Estimates, from a fitted model

# ML-estimated band-gap energy [eV]; ML-estimated melting point [K]; ML-estimated bulk modulus [GPa]
MgSnP2 is 1.9 1190 63
Li3Fe2SbO6 is 2.2 1508 120
BaYLiS3 is 3.3 1727 52
KCaTeO3F is 4.4 1223 38.2
cubic BaSc1.4Y0.6Se4 (space group Fd-3m) is 1.7 1720 58
Cs2AgCe0.27Sb0.73Br6 is 2.1 804 20.8
Ag4SeS is 0.58 1066 61
W2Ag2TeO10 is 2.9 1072 79
Ni0.95Be0.05BiO3 is 1.2 1300 120
Te2BiSe2I3 is 1.0 617 18.5
Cs2SbI5 is 1.9 841 10.9
Al0.64In0.13Ga0.2277B0.0023N is 4.2 2165 187
Li0.2Tl1.8TeS3 is 1.6 684 20.9
FPS is 3.8 388 10.6
Pb0.95Sr0.05Te is 0.38 1203 41.1
Ge0.98Si0.02O2 is 4.9 1373 83
AgSiNO is 3.3 1429 100
CsInTe0.06S1.94 is 3.2 1188 24.1
Re2Sb4S13 is 1.0 935 33.1
Sb2S0.05Se2.95 is 1.2 849 30.0
Si0.4Sn0.6 is 0.62 780 61
KTa3W1.97S0.03O12 is 2.2 1842 159
Fe0.95Co0.05SnSbO6 is 2.4 1635 195
Cu3LiSn0.46Hf1.54O6 is 3.0 1597 123